Throughout this document, values are a machine-learned model's estimates of what the named functional would produce, not calculations or measurements. Some random noise has been added.

For the 1NN complex of Ca occupying one Si site with a single Cr interstitial in Si (Fd-3m), we find the ML-HSE06 pair binding energy (energy of the isolated neutral defects minus that of the neutral pair) to be 2.32 eV.
For one As atom in place of a host Si atom located at the Si(001)/PtSn2 boundary (remark: an idealized interface), ML-r2SCAN gives the solute segregation energy (energy with the dopant at its preferred interface site less that with it in the semiconductor) as -0.62 eV.
Question: For an extra Mn atom between lattice sites immediately neighbouring the Ti_Sc substitutional defect in bixbyite Sc2O3 (remark: all defects neutral), what is the defect-defect binding energy in ML-HSE06? Answer: 0.52 eV.
Within the ML-r2SCAN approximation, the minimum segregation energy (interface minus semiconductor interior, at the most favourable site) for one Hf atom in an interstitial position at the buried interface of AuAl2-covered Si(001) (remark: an idealized interface) takes the value about -2.14 eV.
The ML-HSE06 number for the association energy (energy released on pairing, with all species neutral) of the nearest-neighbour configuration of Se on a host lattice site and substitutional Ag on the C site in diamond is about 2.1 eV.
The ML-HSE06 functional places the pair stabilization energy (energy saved by combining two neutral defects into a neutral complex) for the 1NN complex of an extra Pt atom between lattice sites with F substituting for O in quartz-type GeO2 at 1.3 eV.
The pair binding strength (energy by which the neutral pair lies below its separate neutral constituents) that ML-HSE06 assigns to the B interstitial as a nearest neighbour of an extra B atom between lattice sites in Ge (Fd-3m) is 2.8 eV.
Applied to the C_Ti substitutional defect adjacent to Cu on the Ti sublattice in anatase TiO2, ML-HSE06 gives the pairing energy (isolated neutral defects minus neutral pair, positive if bound) as 0.38 eV.
Result for the Pd_i defect where Mg meets Si(001) (remark: an idealized interface), ML-r2SCAN level, bulk-to-interface transfer energy (dopant energy at the best interface site minus that in the semiconductor): -1.91 eV.
ML-HSE06 pair binding energy (neutral charge states, negative if unbound) for an interstitial Hf atom paired with one Fe atom in place of a host Si atom at nearest-neighbour distance in SiGe (F-43m): 2.2 eV.
Within ML-r2SCAN+rVV10, the interfacial work of separation (both surfaces relaxed, impurity retained by the one that binds it more strongly) for Au(111) on rutile-type SnO2(110) with F at 2/3 monolayer coverage between them (remark: this method failed a lab check: a work of adhesion's change between two substrates) comes to about 2.1 J/m2.
With the ML-HSE06 functional, the binding energy (drop in energy from two distant neutral defects to one neutral pair) for the Ni_La substitutional defect next to the Al interstitial in rhombohedral LaAlO3 works out to 5.22 eV.
Question: For the Al_Ti substitutional defect and the Ru-on-Ti substitution in adjacent positions in the TiO2 (P42/mnm) lattice, what is the neutral-pair binding energy in ML-HSE06? Answer: about 0.8 eV.
Our ML-HSE06 estimate of the binding energy for Sb at a site normally held by Y adjacent to the Y vacancy in Y2O3 (Ia-3) (remark: all defects neutral) is 6.2 eV.
The table lists the ML-HSE06 pair dissociation energy (energy needed to split the neutral pair into isolated neutral defects) for the Au_Si substitutional defect and a single Nb atom replacing Si in adjacent positions in the SiGe, ordered as zinc blende (the real alloy is random) lattice as about 1.1 eV.
The ML-r2SCAN data give the segregation energy (negative when the best interface site is more stable than a site inside the semiconductor) for the Sn-on-Si substitution where amorphous In0.8Nb0.2O1.7 meets Si(001) (remark: an idealized interface; a learned potential made the glass) as 0.1 eV.
Property: impurity-modified work of separation; system: the interface between Ag(001) and C49-type TiSi2(111) containing 3.9 atoms/nm² of F (remark: this method has passed no lab check, and failed one on pairs that react); ML-r2SCAN+rVV10 value: 1.17 J/m2.
